Rough figures, taken from calculations and perturbed at random.

As for interstitial Br at the Ge/Si(111) interface (impurity sheet density 1.95×10¹⁴ cm⁻²) (remark: another sort of site lies lower), the E_seg (from bulk Si) with approximate HSE comes out at -0.44 eV.
If you need the E_seg (from bulk Si) for Sn in place of Ge or Si at the interface of Ge on Si(110) (1.59×10¹⁴ per cm²), approximate HSE gives about -0.06 eV.
What does approximate r²SCAN give for the E_seg (from bulk Si) of Na as an interstitial at the interface of Si0.75Ge0.25 on Si(110) (1.19×10¹⁴ per cm²) (remark: the alloy is an ordered stand-in)? about -0.18 eV.
The table lists the approximate HSE E_seg (from bulk Ge) for interstitial Li at the Ge/Si(110) interface (impurity sheet density 1.59×10¹⁴ cm⁻²) as about -0.04 eV.
In approximate HSE, the E_seg (relative to bulk GaAs) associated with Li as an interstitial at the interface of GaAs on Ge(110) (1.46×10¹⁴ per cm²) is 0.0 eV.
Applied to nitrogen occupying the antimony site at the boundary between the InAs layer and the underlying GaSb(001) (impurity sheet density 1.33×10¹⁴ cm⁻²), approximate HSE gives the E_seg (relative to bulk GaSb) as about -0.3 eV.
Property: E_seg (relative to bulk In₀.₅Ga₀.₅P); system: tellurium occupying the phosphorus site at the boundary between the In₀.₅Al₀.₅P layer and the underlying In₀.₅Ga₀.₅P(001) (impurity sheet density 1.55×10¹⁴ cm⁻²); approximate r²SCAN value: about 0.03 eV.
